These calculated values have been blurred a little, so none is exact

[approximate HSE06] o-HfO2 (space group Pca21), substitutional Al on the Hf site in the first coordination shell of the Al_Hf substitutional defect: binding energy (positive if they attract) (Al_Hf(-1) + Al_Hf(-1) → Al_Hf–Al_Hf(-2)) = -0.2 eV